Estimated by a model fitted to DFT

Cmcm FeAl6(100) on Pm-3m YbHg(110) was studied in ML-r2SCAN+rVV10, where its ideal work of separation equals 2.1 J/m².